Estimates, from a fitted model

For each compound: ML-estimated band gap [eV]; ML-estimated θ_D [K]; ML-estimated thermal conductivity κ [W m⁻¹ K⁻¹]
Ge0.95Si0.05 (Fd-3m, #227): 0.78 370 17.6
In4TeH2Se: 1.03 160 1.49
KScTe2: 1.67 210 1.91
LiSr0.97Ba0.03Bi: 0.69 210 1.87
LaMgSiH: 0.55 410 3.41
CsP6.4As0.6: 1.71 200 1.71
Te0.06W0.94O2: 1.02 390 9.8
PtSeS: 0.85 230 15.4